These notes report only estimates from a machine-learned model of what the named methods would give, not calculations or measurements. Some random noise has been added.

Surrogate HSE06 | a pair of adjacent defects in hafnon, HfSiO4 comprising P occupying one Si site and the Zr-on-Hf substitution (remark: all defects neutral) | binding energy | about 1.1 eV
Note that the surrogate HSE06 defect-defect binding energy for the Nb_Sn substitutional defect immediately neighbouring substitutional Sb on the O site in SnO2 (P42/mnm) (remark: all defects neutral) is about 0.4 eV.
For an extra O atom between lattice sites and a single Sb atom replacing O on neighbouring sites in La2O3, the neutral binding energy (referenced to the two isolated neutral defects, positive if pairing is favoured) expected from surrogate HSE06 is 0.7 eV.
For the nearest-neighbour configuration of Au at an interstitial site and one Ta atom in an interstitial position in quartz-type GeO2, we find the surrogate HSE06 pair binding strength (energy by which the neutral pair lies below its separate neutral constituents) to be 0.90 eV.
The surrogate HSE06 value of the association energy (energy released on pairing, with all species neutral) for La on the C sublattice and a single P atom replacing C on neighbouring sites in diamond is about 1.8 eV.
Within the surrogate HSE06 approximation, the pair binding energy (neutral charge states, negative if unbound) for an extra Na atom between lattice sites with the Bi_Sn substitutional defect as its nearest neighbour in litharge-type SnO takes the value 0.19 eV.
